Estimates for ideal, clean interfaces

When a hexagonal BN(0001)/half-Heusler ZrCoBi(110) junction is calculated with estimated r2SCAN+rVV10, the ideal work of separation (W_sep) is 0.41 J m-2.

When I4/mmm Pt2Si(112) on P-62m Pt2Ge(10-11) is calculated with estimated r2SCAN+rVV10, the ideal work of separation (W_sep) is 2.84 J m-2.

We ran estimated r2SCAN+rVV10 on a tetragonal Zr2Ni(101)/cubic CoSi2(110) junction and found that its ideal work of separation (W_sep) is 3.96 J m-2.

When a CsCl-type NdZn(110)/fcc Ag(111) junction is calculated with estimated r2SCAN+rVV10, the ideal work of separation (W_sep) is 2.09 J m-2.